These calculated values have been blurred a little, so none is exact.

If you need the Eb for (N_O–V_O)× from N_O′ + V_O• (positive if bound) for the N-vacancy pair (N_O–V_O) in rhombohedral LAO (R-3c), approximate r2SCAN gives about -0.39 eV.
We report the approximate HSE06 energy barrier for migration along [0 0 1] for Sb_i diffusion in orthorhombic disilicon dinitride oxide (q=+1) as about 1.03 eV.
Result for the H-H pair (H_i–H_i) in magnesia, approximate HSE06 level, Eb for neutral defects (positive if bound): 3.83 eV.
The short answer is that the approximate HSE06 with spin–orbit coupling band offset VBM(first layer) − VBM(second layer) for the interface of Si1−xGex (x = 0.65625) with Si1−xGex (x = 0.25), strained to Si0.53125Ge0.46875 (110) is about 0.28 eV.
Modelling the Mg-Si pair (Mg_Ga–Si_Ga) in gallium(III) phosphide with approximate HSE06, one finds that the Eb for neutral defects (positive if bound) is 2.49 eV.
Result for Al on Hf's site next to Ta on Hf's site in monoclinic HfO2 (P21/c), approximate HSE06 level, Eb for (Al_Hf–Ta_Hf)× from Al_Hf′ + Ta_Hf• (positive if bound): 0.1 eV.
Approximate r2SCAN puts the charge-state transition level (3-/4-) referenced to the VBM for the Zn-Zn pair (Zn_Sn–Zn_Sn) in rutile stannic oxide (remark: Zn_Sn–Zn_Sn(-4) may not be converged) at 2.16 eV.
With the approximate r²SCAN+rVV10 with HSE06 band edges functional, the band offset VBM(film) − VBM(substrate) for a cubic CdS(110)/cubic antiperovskite Sr3BiN(110) heterostructure works out to about -2.00 eV.
With the approximate r2SCAN functional, the energy of an interstitial in bulk Ge relative to the main interface site for H as an interstitial at the interface of Ge on Si(111) (1.95×10¹⁴ per cm²) works out to about 0.0 eV.
We report the approximate HSE06 Eb for neutral defects (positive if bound) for a vacancy of P next to interstitial H in zinc-blende GaP (F-43m) (remark: v_P–H_i can rearrange into a lower defect; v_P can rearrange into a lower defect) as about 2.51 eV.
At the approximate r²SCAN+rVV10 with HSE06 band edges level, the n-type Schottky barrier height for spinel-structured ZnGa2O4(001) with a Fe(110) overlayer is 1.01 eV.
The approximate HSE06 value of the Eb for neutral defects (positive if bound) for the Be-Mg pair (Be_Ga–Mg_Ga) in gallium(III) arsenide is about -0.90 eV.
At the approximate PBE0 level, the charge-state transition level (3+/2+) referenced to the VBM for interstitial N in wurtzite AlN (P63mc) is 0.3 eV.
For reference, the approximate r²SCAN+rVV10 with HSE06 band edges p-type Schottky barrier height for B3 AlSb(110) covered by orthorhombic MoGe2(001) (remark: this method failed a lab check: a barrier's change between two metals on one substrate) is about 1.09 eV.
This section concerns Mo with Zn in solid solution (500 K), whose ΔG_seg (bulk → GB) in approximate r2SCAN is -0.43 eV.
This section concerns the interface between Sc0.6Ca0.4O1.3 and 4H-SiC (remark: a learned potential made the glass; this method failed a lab check: barrier for electrons), whose band offset CBM(insulator) − CBM(semiconductor) in approximate r²SCAN with hybrid band edges is 0.41 eV.
Estimated p-type Schottky barrier height for R-3m PtCoO2(11-20) on P63/mmc BaAgP(10-10) (remark: this method failed a lab check: a barrier's change between two metals on one substrate) (approximate r²SCAN+rVV10 with HSE06 band edges): -0.36 eV.
For the charge-state transition level (0/1-) referenced to the VBM of a La atom occupying a Hf lattice site in polar orthorhombic hafnia (Pca21), approximate r2SCAN yields about 0.0 eV.
